SnNi2O4 (Fd-3m) by ML-r²SCAN+U -> estimated band gap 1.42 eV
WMoBi4O10 (P1) by ML-r²SCAN+U -> me* 0.89 m0